Every entry in this file is a machine-learned estimate of what the listed functional would return, not a calculated or measured result. Some random noise has been added.

Density functional theory with ML-predicted HSE06 puts the pairing energy (neutral defects, energy released on pairing) for a defect pair of a C interstitial and a Nb-on-Sn substitution in α-SnO at 2.5 eV.
Question: For a substitutional B impurity complexed with a substitutional Al impurity (BGe–AlGe) in diamond-cubic germanium, what is the binding energy (positive if they attract) (between neutral defects) in ML-predicted HSE06? Answer: about 0.1 eV.
For the nearest-neighbour configuration of the H-on-Se substitution and one O atom adsorbed on the sheet in 1L-MoSe$_{2}$, the neutral-pair binding energy at the ML-predicted HSE06 level of theory is about 3.0 eV.
Method: ML-predicted HSE06; property: Eb for neutral pair from neutral constituents (positive = bound); structure: a substitutional indium impurity at the germanium site neighboring a substitutional oxygen impurity at the germanium site (In_Ge–O_Ge) in zinc blende Si0.5Ge0.5 (ordered alloy phase); value: about 1.32 eV.
If you need the work of separation for the Re(0001)/tetragonal zirconia-structured HfO$_{2}$(101) interface with 4.5 atoms/nm² of H (remark: this method failed a lab check: a work of adhesion's change between two substrates), ML-predicted r²SCAN+rVV10 gives 1.2 J m⁻².
